Estimates for ideal, clean interfaces

When Ni3Ge (100) deposited on LaNi2 (100) is calculated with estimated r2SCAN+rVV10, the work of separation is 4.21 J m⁻². When Os (0001)/ZrO2 (110) (polar orthorhombic hafnia structure) is calculated with estimated r2SCAN+rVV10 (remark: this method failed a lab check: a work of adhesion's change between two substrates), the work of separation is 1.97 J m⁻². We ran estimated r2SCAN+rVV10 on Ni3Ge (100) deposited on Mg2Si (110) (remark: this method failed a lab check: work of separation) and found that its work of separation is 3.74 J m⁻². When V3B2 (110) deposited on Zr (0001) is calculated with estimated r2SCAN+rVV10, the work of separation is 4.97 J m⁻². When Pm-3m Sc3InN(100) on Pm-3m Ni3Si(100) is calculated with estimated r2SCAN+rVV10, the work of separation is 3.88 J m⁻². We ran estimated r2SCAN+rVV10 on Pd4S (001) deposited on Ni (111) and found that its work of separation is 3.34 J m⁻². When Zr (0001)/Si3N4 (0001) (β-silicon nitride structure) is calculated with estimated r2SCAN+rVV10 (remark: this method failed its lab check), the work of separation is 3.61 J m⁻². We ran estimated r2SCAN+rVV10 on Na (110) deposited on BaMgF4 (010) (remark: this method failed a lab check: work of separation) and found that its work of separation is 0.38 J m⁻². When LaPd3 (110) deposited on Na (111) is calculated with estimated r2SCAN+rVV10, the work of separation is 1.71 J m⁻². We ran estimated r2SCAN+rVV10 on Au (111)/NbSi2 (0001) (C40 type) (remark: this method has passed no lab check, and failed one on pairs that react) and found that its work of separation is 2.68 J m⁻². When Nb5Se4 (100) deposited on Ba2ZnSb2 (010) is calculated with estimated r2SCAN+rVV10 (remark: this method failed a lab check: work of separation), the work of separation is 0.3 J m⁻². We ran estimated r2SCAN+rVV10 on I4/mmm TiGa3(001) on Cmcm ScGe(111) and found that its work of separation is 2.26 J m⁻². When RbH (110) deposited on MoSe2 (0001) is calculated with estimated r2SCAN+rVV10, the work of separation is 0.29 J m⁻². We ran estimated r2SCAN+rVV10 on Ti2AlN (0001) deposited on ScB12 (110) and found that its work of separation is 5.72 J m⁻². We ran estimated r2SCAN+rVV10 on Hf3Ge (100) deposited on Nb3Au (100) and found that its work of separation is 4.47 J m⁻². When I-42d AgGaSe2(101) on Fd-3m Ge(111) is calculated with estimated r2SCAN+rVV10, the work of separation is 1.13 J m⁻². When NbAs (103) deposited on ZrTe2 (0001) is calculated with estimated r2SCAN+rVV10, the work of separation is 0.52 J m⁻². When R-3m RbLuO2(10-14) on R-3m YOF(0001) is calculated with estimated r2SCAN+rVV10, the work of separation is 0.54 J m⁻². When SnO2 (100) deposited on CdAs2O6 (10-10) is calculated with estimated r2SCAN+rVV10, the work of separation is 0.67 J m⁻². When PdTe (0001) deposited on Cd2GeAs4 (100) is calculated with estimated r2SCAN+rVV10 (remark: this method failed a lab check: work of separation), the work of separation is 1.26 J m⁻². We ran estimated r2SCAN+rVV10 on Re (0001) deposited on LaZn (100) and found that its work of separation is 3.39 J m⁻². When CaMoO4 (001) deposited on NaHF2 (01-12) is calculated with estimated r2SCAN+rVV10, the work of separation is 0.47 J m⁻². We ran estimated r2SCAN+rVV10 on TiAl (101)/Ta-terminated Ta2AlC (0001) (211 MAX type) (remark: this method has passed no lab check, and failed one on pairs that react) and found that its work of separation is 4.42 J m⁻². We ran estimated r2SCAN+rVV10 on P-62m Pd2Si(10-10) on Pa-3 MgSe2(110) (remark: this method failed a lab check: work of separation) and found that its work of separation is 1.68 J m⁻².